Estimates from a network trained on simulations for materials that may not exist (not first-principles results)

ML-r2SCAN with HSE06 band edges run on Nb3Au2/AlN(000-1) Schottky contact (remark: this method failed a lab check) finished: n-SBH = 2.29 eV
ML-PBE0 run on triclinic Na2Li4Fe2Se6O15 (No. 1) finished: ε_inf = 3.01
ML-r2SCAN+rVV10 run on monoclinic Li3BO3 (No. 14), (1 0 0) surface finished: ionization potential (IP) = 5.30 eV
ML-r2SCAN meta-GGA run on trigonal Ta3Mn7ZnSi4Ni2 (No. 156) finished: plasma frequency = 1.38 eV
ML-r2SCAN meta-GGA run on rhombohedral Dy6NpO12 (No. 148) finished: orientation-averaged linear expansion coefficient α(300 K) = 7.7 ×10⁻⁶ K⁻¹
ML-r2SCAN+rVV10 run on rhombohedral Ba4Y6In8Ga4Si6As11 (No. 166), (01-18) surface finished: surface energy γ = 0.90 J/m²
an ML model of a learned potential run on amorphous Ge53Ga10Te29Se8 finished: dens. = 5.09 g/cm³
ML-r2SCAN meta-GGA run on trigonal Y3Hf3ZrGeC2Se2 (No. 156) finished: bulk elastic modulus = 115 GPa
ML-HSE06+SOC run on junction between Si1−xGex (x = 0.34375) and Zn0.875Mg0.125S0.375Se0.625 grown on GaAs0.75Sb0.25(001) (remark: this method failed a lab check) finished: VBO (first layer − the second layer) = 1.26 eV
ML-r2SCAN+rVV10 run on Hf4Be2GeSiTe2 (Imm2) finished: bulk elastic modulus = 96 GPa
ML-HSE06 hybrid DFT run on monoclinic BTa7O19 (No. 12) finished: estimated band gap = 3.98 eV
ML-r2SCAN meta-GGA run on a-SiO2/a-HfO2 heterostructure with a ternary oxide interlayer of 75 cation% V and 25 cation% Ti (remark: a learned potential made the glass; this method failed a lab check; the HfO2 is largely crystalline) finished: Vth change = -0.220 V